Values estimated by a neural network for materials that may not exist (not calculations).

AlTi3YSi4C2 [No. 38] by ML-DFT (r2SCAN) -> reflectance (λ = 550 nm) 49 %
Pd2Y2P [No. 127] by ML-DFT (r2SCAN) -> minimum Drude plasma frequency over polarization directions 2.9 eV
CoSb8IrRh [No. 164], point defect Te_Sb by ML-hybrid DFT (HSE06) (remark: further charges may be stable) -> donor ionization energy (1+/0) 0.0 eV
CuCd3TaHfTe14 [No. 160] by ML-r2SCAN+rVV10 -> degree of spin polarization of the current 1 %
Pa3CrBa4O12 [No. 229] by ML-r2SCAN+U -> DOS(EF) (with SOC) 0.59 per eV per atom
MgAg6Sb [P4/mmm] by ML-DFT (r2SCAN) -> V/N 18 Å³ per atom
Rh2NbTa2Mg [No. 51] by ML-DFT (r2SCAN) -> maximum Drude plasma frequency 4.7 eV
AgZnGaTe3 [C2221] by ML-DFT (r2SCAN) -> single-crystal elastic constant C13 35 GPa
ZrGeTe4 [No. 36], point defect I_Te, in the growth limit that most favours this defect by ML-r2SCAN+rVV10 with HSE06 band edges (remark: further charges may be stable) -> defect formation energy at the valence band maximum (q = -1) 2.3 eV
GaSr3 [No. 15] by ML-DFT (r2SCAN) -> reflectance (λ = 650 nm) 60 %
CsKNa2Po2Cl12 [Imm2] by ML-r2SCAN+rVV10 -> ΔE(VB1–VB2) 0.16 eV
Au4BaSi [No. 63] by ML-DFT (r2SCAN) -> localized surface plasmon resonance quality factor −ε1/ε2 at 633 nm 0.4
Ga5As4Sb [No. 194] by ML-r2SCAN+rVV10 -> crystallographic density Dx 5.6 g/cm^3
ZrTl2F5 [No. 15] by ML-r2SCAN+U -> hole density-of-states effective mass 8 m_e
RuKLaO4 [No. 11] by ML-hybrid DFT (HSE06) -> predicted smallest valence-to-conduction band separation at the same k-point 2.3 eV
Al7Ag5Sr [No. 44] by ML-DFT (r2SCAN) -> mean sound velocity vm 3.3 km/s